compound, symmetry, system, theory, E_sol relative to the pure solute element [eV]
Mn, I-43m, dilute Ca solute, ML-r2SCAN, 1.3